Estimated by a model fitted to DFT

* zinc blende ZnSe (F-43m, #216), complex of a Hf dopant on a Zn site and a Hf dopant on a Zn site: surrogate DFT-HSE06 (remark: shallow levels aren't counted) (+1/+2) thermodynamic transition level above the valence band edge 1.95 eV
* zinc blende ZnS (F-43m, #216), complex of a Se dopant on a S site and a Fe dopant on a Zn site: ML-predicted DFT-HSE06 (remark: shallow levels aren't counted) (+1/+2) thermodynamic transition level above the valence band edge 0.04 eV
* 3C-SiC (F-43m), Be on Si's site next to S on C's site: ML-predicted DFT-HSE06 association energy (EF at the VBM, > 0 is attractive) 1.64 eV
* bixbyite indium sesquioxide, complex of a P dopant on an In site and a Br dopant on an O site: surrogate DFT-HSE06 association energy (neutral pair from neutral constituents, > 0 is attractive) 0.88 eV
* hafnium zirconate (HfZrO4) (Pc, #7), complex of a Hf vacancy and an As dopant on a Hf site, long-range-ordered alloy: estimated DFT-HSE06 association energy (As(Hf)′′′ + V(Hf)′′′′ -> (As(Hf)–V(Hf))′′′′′′′, > 0 is attractive) -1.01 eV
* zinc blende SiGe, complex of a S dopant on a Ge site and an Au dopant on a Ge site, long-range-ordered alloy: ML-predicted DFT-HSE06 association energy (Au(Ge)′ + S(Ge)^× -> (Au(Ge)–S(Ge))′, > 0 is attractive) 1.21 eV
* beta-trisilicon tetranitride, complex of a Na dopant on a Si site and a Hf dopant on a Si site: ML-predicted DFT-HSE06 association energy (EF at the CBM, > 0 is attractive) -1.43 eV
* C (Fd-3m), Te migration by the vacancy mechanism, diamond-cubic, on C's site, paired with a vacancy of C, charge -2: ML-estimated DFT-r2SCAN migration barrier 9.84 eV
* cubic scandium(III) oxide, complex of a N dopant on an O site and a B dopant on a Sc site: ML-predicted DFT-HSE06 association energy (B(Sc)^× + N(O)^••• -> (B(Sc)–N(O))^•••, > 0 is attractive) 2.88 eV
* h-BN (P63/mmc), As on B's site next to C on N's site: estimated DFT-HSE06 association energy (As(B)^• + C(N)^× -> (As(B)–C(N))^•, > 0 is attractive) 3.42 eV
* baddeleyite (zirconium oxide), complex of N at an interstitial site and an As dopant on an O site: estimated DFT-HSE06 (remark: shallow levels aren't counted) (+2/+3) thermodynamic transition level above the valence band edge 2.16 eV
* ferroelectric orthorhombic hafnium dioxide, complex of H at an interstitial site and C at an interstitial site: estimated DFT-HSE06 association energy (C(i)′′ + H(i)′ -> (C(i)–H(i))′′′, > 0 is attractive) 0.4 eV
* wurtzite zinc monoxide (P6_3mc, #186), complex of an Y dopant on a Zn site and a Ga dopant on a Zn site: ML-estimated DFT-HSE06 association energy (neutral pair from neutral constituents, > 0 is attractive) -0.43 eV
* hexagonal gallium mononitride, complex of F at an interstitial site and a Se dopant on a N site: ML-estimated DFT-HSE06 association energy (EF at the VBM, > 0 is attractive) -0.33 eV
* diamond-cubic germanium (Fd-3m, #227), complex of Cl at an interstitial site and a P substitutional: ML-predicted DFT-HSE06 association energy (P(Ge)^• + Cl(i)^• -> (P(Ge)–Cl(i))^••, > 0 is attractive) -0.05 eV
* 2H-molybdenum(IV) sulfide (P6_3/mmc, #194), complex of a Si dopant on a Mo site and a N dopant on a S site: estimated DFT-HSE06 (remark: shallow levels aren't counted) (-1/0) thermodynamic transition level above the valence band edge 0.21 eV
* wurtzite beryllium monoxide (P6_3mc, #186), migration of the F(O)–V(O) pair, 1+ charge state: ML-predicted DFT-r2SCAN migration barrier 4.76 eV
* α-quartz SiO2 (P3221), Al on Si's site next to Zn on Si's site: estimated DFT-HSE06 (remark: shallow levels aren't counted) (-3/-2) thermodynamic transition level above the valence band edge 4.51 eV
* cubic Y2O3 (Ia-3), Zr on Y's site next to interstitial Fe: ML-predicted DFT-HSE06 (remark: shallow levels aren't counted) (-1/0) thermodynamic transition level above the valence band edge 5.22 eV
* zirconium(IV) silicate (ZrSiO4) (I4_1/amd, #141), complex of a P dopant on a Si site and a B dopant on a Zr site: surrogate DFT-HSE06 association energy (B(Zr)′ + P(Si)^• -> (B(Zr)–P(Si))^×, > 0 is attractive) 0.79 eV
* HfSiO4 (I41/amd), Co migration by the interstitial mechanism, zircon-type, charge +3: ML-predicted DFT-HSE06 migration barrier 1.04 eV
* diamond-cubic elemental silicon (Fd-3m, #227), migration of the Ru(Si)–V(Si) pair, neutral charge state: ML-DFT-HSE06 migration barrier 1.77 eV
* alpha-quartz GeO2 (P3121), B on Ge's site next to Mg on Ge's site: ML-DFT-HSE06 association energy (B(Ge)^× + Mg(Ge)^•• -> (B(Ge)–Mg(Ge))^••, > 0 is attractive) 1.53 eV
* cubic boron monoarsenide, complex of vanadium at an interstitial site and a La dopant on a B site: ML-DFT-HSE06 association energy (EF at the CBM, > 0 is attractive) 0.41 eV